Machine-learning estimates, not calculations

ML-predicted r²SCAN+rVV10 predicts that the interface between Pt(001) and tugarinovite-type MoO₂(100) (remark: this method has passed no lab check, and failed one on pairs that react) has a work of separation of 2.03 J m⁻².
ML-predicted r²SCAN+rVV10 gives Ta(110) [Im-3m]/Ni(100) [Fm-3m] a work of separation of 5.21 J m⁻².
ML-predicted r²SCAN+rVV10 gives PtSi(101) [Pnma]/Cr₃C(010) [Pnma] a work of separation of 4.83 J m⁻².
ML-predicted r²SCAN+rVV10 gives NaN₃(01-12) [R-3m]/RbF(100) [Fm-3m] a work of separation of 0.24 J m⁻².
ML-predicted r²SCAN+rVV10 predicts that MgAg(100) [Pm-3m]/Sr₃SiO(010) [Pnma] (remark: this method failed a lab check: work of separation) has a work of separation of 0.96 J m⁻².
ML-predicted r²SCAN+rVV10 predicts that BaCO₃(100) [Pnma]/GeS(100) [Pnma] has a work of separation of 0.37 J m⁻².
ML-predicted r²SCAN+rVV10 gives MgBr₂(0001) [P-3m1]/CeO₂(111) [Fm-3m] a work of separation of 0.34 J m⁻².
ML-predicted r²SCAN+rVV10 gives the interface between La(111) and Ta-terminated TaN(10−12) (tungsten carbide type) (remark: this method has passed no lab check, and failed one on pairs that react) a work of separation of 2.69 J m⁻².
ML-predicted r²SCAN+rVV10 gives YOF(0001) [R-3m]/ZnF₂(110) [P4₂/mnm] a work of separation of 0.54 J m⁻².
ML-predicted r²SCAN+rVV10 predicts that Co₂FeAl(111) [Fm-3m]/LaOS(110) [Cmce] (remark: this method failed a lab check: work of separation) has a work of separation of 2.11 J m⁻².
ML-predicted r²SCAN+rVV10 gives Pm-3m BaNbO3(100) on Pnnm PtGe2(101) a work of separation of 1.56 J m⁻².
ML-predicted r²SCAN+rVV10 gives I4/mcm Ta2B(001) on P63/mmc Sr(10-11) a work of separation of 2.13 J m⁻².
ML-predicted r²SCAN+rVV10 predicts that PbClF(001) [P4/nmm]/CsF(100) [Fm-3m] has a work of separation of 0.24 J m⁻².
ML-predicted r²SCAN+rVV10 predicts that ScPtSb(110) [F-43m]/AuI(001) [P4₂/ncm] has a work of separation of 0.59 J m⁻².
ML-predicted r²SCAN+rVV10 gives TiSb₂(101) [I4/mcm]/YSe(100) [Fm-3m] a work of separation of 1.19 J m⁻².
ML-predicted r²SCAN+rVV10 predicts that Mo₂N(100) [I4₁/amd]/Yb(110) [Fm-3m] has a work of separation of 2.04 J m⁻².